Im-3m Mo(111)/Fdd2 TiP2S6(110) stack by ML-r2SCAN+rVV10 (remark: this method failed a lab check) => work of separation 2.65 J/m²
P6_3mc BeO(0001)A/P4/mmm MnAl(101) stack by ML-r2SCAN+rVV10 (remark: this method failed a lab check) => work of separation 1.88 J/m²
I-42d SiO2(110)/F-43m BP(111)A stack, fit 3 by ML-r2SCAN+rVV10 (remark: this method failed a lab check) => work of separation 2.08 J/m²
P6_3/mmc Pt2B(0001)/F-43m InP(110) stack by ML-r2SCAN+rVV10 (remark: this method failed a lab check) => work of separation 2.26 J/m²
Pm-3m BaSnO3(100)/C2/m AlTaO4(001) stack by ML-r2SCAN+rVV10 (remark: this method failed a lab check) => work of separation 1.42 J/m²
P4/mmm TiAl(101)/Fm-3m Rh(100) stack, fit 2 by ML-r2SCAN+rVV10 (remark: this method failed a lab check) => work of separation 6.09 J/m²
R-3m YOF(0001)/F-43m YNiBi(110) stack by ML-r2SCAN+rVV10 (remark: this method failed a lab check) => work of separation 0.65 J/m²
I4/mcm CuAl2(110)/Pm-3n Mo3Ge(100) stack by ML-r2SCAN+rVV10 (remark: this method failed a lab check) => work of separation 3.69 J/m²
Fm-3m HoTe(100)/Pnma NdBO3(101) stack by ML-r2SCAN+rVV10 (remark: this method failed a lab check) => work of separation 0.75 J/m²
Im-3m Li(100)/P6_3/mmc Ru(0001) stack by ML-r2SCAN+rVV10 (remark: this method failed a lab check) => work of separation 2.43 J/m²
Fm-3m ThSe(100)/C2/m HgCdO2(11-1) stack by ML-r2SCAN+rVV10 (remark: this method failed a lab check) => work of separation 3.25 J/m²
Fm-3m MgO(100)/R-3m NiCl2(0001) stack, fit 2 by ML-r2SCAN+rVV10 (remark: this method failed a lab check) => work of separation 0.31 J/m²
Fm-3m PbS(110)/Pm-3m TmMg(110) stack by ML-r2SCAN+rVV10 (remark: this method failed a lab check) => work of separation 2.30 J/m²
P6_3mc CdSe(11-20)/Fm-3m MgO(100) stack by ML-r2SCAN+rVV10 (remark: this method failed a lab check) => work of separation 0.33 J/m²
Pm-3m ScF3(110)/Pm-3n Nb3Pt(100) stack by ML-r2SCAN+rVV10 (remark: this method failed a lab check) => work of separation 1.53 J/m²
I4_1md NbAs(001)/F-43m GaAs(110) stack by ML-r2SCAN+rVV10 (remark: this method failed a lab check) => work of separation 2.75 J/m²
P6_3/mmc Co(0001)/C2/c ZnSiO3(100) stack by ML-r2SCAN+rVV10 (remark: this method failed a lab check) => work of separation 1.44 J/m²
P6_3/mmc BN(0001)/R-3m AgInO2(01-12) stack by ML-r2SCAN+rVV10 (remark: this method failed a lab check) => work of separation 0.43 J/m²
Fd-3m PrMg2(100)/Fd-3m MgAl2O4(100) stack, fit 2 by ML-r2SCAN+rVV10 (remark: this method failed a lab check) => work of separation 2.41 J/m²
I4/mmm NbPd3(112)/I4/mcm Mo5Si3(101) stack by ML-r2SCAN+rVV10 (remark: this method failed a lab check) => work of separation 4.30 J/m²
C2/m Hf2Te(001)/Pnma SnS(100) stack by ML-r2SCAN+rVV10 (remark: this method failed a lab check) => work of separation 0.68 J/m²
Pnma CoB(110)/P6_3/mmc Cr2AlC(0001) stack by ML-r2SCAN+rVV10 (remark: this method failed a lab check) => work of separation 5.44 J/m²
Fm-3m TaC(100)/F-43m BeTe(110) stack by ML-r2SCAN+rVV10 (remark: this method failed a lab check) => work of separation 0.59 J/m²
I41/amd TbVO4(110) on I41/amd YPO4(100) by ML-r2SCAN+rVV10 (remark: this method failed a lab check) => work of separation 1.65 J/m²
P4/mmm TiAlN2(110) [rock salt (100)]/I-42m Cu2CdSnTe4(001) stack by ML-r2SCAN+rVV10 (remark: this method failed a lab check) => work of separation 0.91 J/m²
Fm-3m ZrN(100)/R-3m NaErS2(10-14) stack by ML-r2SCAN+rVV10 (remark: this method failed a lab check) => work of separation 0.91 J/m²
P4/mmm CuAu(001)/Im-3m W(110) stack, fit 2 by ML-r2SCAN+rVV10 (remark: this method failed a lab check) => work of separation 4.41 J/m²
Pnma NdScO3(001)/F-43m BN(110) stack by ML-r2SCAN+rVV10 (remark: this method failed a lab check) => work of separation 2.24 J/m²
Pm-3m RuAl(100)/P-3m1 Rb2PtC2(10-10) stack by ML-r2SCAN+rVV10 (remark: this method failed a lab check) => work of separation 1.17 J/m²
P-4m2 AlInAs2(001) [zincblende (100)]/P2/c YTaO4(001) stack by ML-r2SCAN+rVV10 (remark: this method failed a lab check) => work of separation 0.60 J/m²
C2/m TiO(20-1)/Pm-3m TiRu(110) stack, fit 2 by ML-r2SCAN+rVV10 (remark: this method failed a lab check) => work of separation 3.22 J/m²
Pm-3m HoMg(110)/P4/nmm BiOF(001) stack by ML-r2SCAN+rVV10 (remark: this method failed a lab check) => work of separation 2.53 J/m²